Estimated by a model fitted to DFT

[surrogate r2SCAN+rVV10] hexagonal HfB₂(101̄1)/tetragonal MoSi₂(110) junction: work of separation = 3.81 J/m²
[surrogate r2SCAN+rVV10] MAX-phase Ti₂GaN(101̄1)/rhombohedral MgCN₂(112̄0) junction (remark: this method failed a lab check: work of separation): work of separation = 1.1 J/m²
[surrogate r2SCAN+rVV10] TiAl(101) coating on rock salt-structured NbN(001) (remark: this method has passed no lab check, and failed one on pairs that react): work of separation = 2.38 J/m²
[surrogate r2SCAN+rVV10] cubic Mo₃Si(110)/orthorhombic LaYO₃(001) junction (remark: this method failed a lab check: work of separation): work of separation = 2.21 J/m²
[surrogate r2SCAN+rVV10] orthorhombic V₆Si₅(110)/orthorhombic Pt₂Ge₃(100) junction: work of separation = 3.11 J/m²
[surrogate r2SCAN+rVV10] rhombohedral MoS₂(0001)/trigonal CaO₂H₂(0001) junction: work of separation = 0.28 J/m²
[surrogate r2SCAN+rVV10] H-phase Ti₂AlN(0001)/orthorhombic Sr₂PdO₃(001) junction (remark: this method failed a lab check: work of separation): work of separation = 2.57 J/m²
[surrogate r2SCAN+rVV10] orthorhombic HfSi(001)/trigonal AgScSe₂(101̄0) junction (remark: this method failed a lab check: work of separation): work of separation = 1.54 J/m²
[surrogate r2SCAN+rVV10] cubic LaS(100)/cubic Fe(110) junction: work of separation = 1.32 J/m²
[surrogate r2SCAN+rVV10] AgMg(110) coating on B-terminated aluminium diboride-structured ScB₂(0001) (remark: this method has passed no lab check, and failed one on pairs that react): work of separation = 3.24 J/m²
[surrogate r2SCAN+rVV10] cubic Mg₃NF₃(100)/rhombohedral KHoS₂(101̄4) junction: work of separation = 1.07 J/m²
[surrogate r2SCAN+rVV10] rock-salt ThGe(100)/orthorhombic YBO₃(100) junction (remark: this method failed a lab check: work of separation): work of separation = 1.17 J/m²
[surrogate r2SCAN+rVV10] ζ-Fe2N-type W₂C(101)/hexagonal NbN(101̄2) junction: work of separation = 4.97 J/m²
[surrogate r2SCAN+rVV10] orthorhombic Nb₅B₆(010)/hexagonal MgB₂(101̄1) junction: work of separation = 3.59 J/m²
[surrogate r2SCAN+rVV10] Co2Si-type Ni₂Ge(001)/α-Th(111) junction: work of separation = 3.87 J/m²
[surrogate r2SCAN+rVV10] hexagonal Zr₅Si₃(0001)/trigonal SrMg₂As₂(0001) junction (remark: this method failed a lab check: work of separation): work of separation = 2.31 J/m²
[surrogate r2SCAN+rVV10] fcc Cu(100)/SiC(110) [F4̄3m] junction (remark: this method failed a lab check: work of separation): work of separation = 2.88 J/m²
[surrogate r2SCAN+rVV10] hexagonal Zn(0001)/TiSi₂(021) [Cmcm] junction: work of separation = 1.57 J/m²
[surrogate r2SCAN+rVV10] tetragonal BaTiO₃(100)/trigonal Nd₂O₂Se(011̄1) junction: work of separation = 1.55 J/m²
[surrogate r2SCAN+rVV10] cubic SrHg(100)/rhombohedral NaBiO₃(0001) junction (remark: this method failed a lab check: work of separation): work of separation = 3.86 J/m²
[surrogate r2SCAN+rVV10] P-3m1 MgI2(0001) on Pmn21 Cu2MgSiS4(010): work of separation = 0.21 J/m²
[surrogate r2SCAN+rVV10] P-62m Pd2Si(11-21) on P21/c MoO2(10-1): work of separation = 1.6 J/m²
[surrogate r2SCAN+rVV10] I4/mcm Ta2Si(112) on Fm-3m CaF2(111) (remark: this method failed a lab check: work of separation): work of separation = 0.79 J/m²
[surrogate r2SCAN+rVV10] Sn(100) coating on fluorite-structured CaF₂(110) (remark: this method failed a lab check: a work of adhesion's change between two substrates): work of separation = 0.35 J/m²